Approximate values from a learned model for materials that may not exist (not first-principles results).

Q: What does ML-r2SCAN give for BiGe4Si2 in P-1?
A: The shear elastic modulus is 37.8 GPa.

Q: What does an ML model of a dielectric-dependent hybrid+SOC give for the KTaO3/Ba0.5Sr0.5Hf0.75Ti0.25O3 heterojunction on a (001) SrSnO3 substrate (remark: this method failed a lab check)?
A: The conduction band offset (Ba0.5Sr0.5Hf0.75Ti0.25O3 relative to KTaO3) is 0.82 eV.

Task: estimate the ML-r2SCAN result for Zn3BaGeN4 in Cm.
Answer: compression modulus 132 GPa

Task: estimate the ML-DD-RSH-CAM result for P on the Cu site in ZnCuLaP2 in P3m1 (remark: further charges may be stable).
Answer: E(0/+) - E_VBM 0.33 eV